Estimated by a model fitted to DFT

{"compound": "R32 Ni3S2(01-12) on P-3m1 PdTe2(0001)", "method": "ML-predicted r2SCAN+rVV10", "work of separation [J/m²]": 1.49}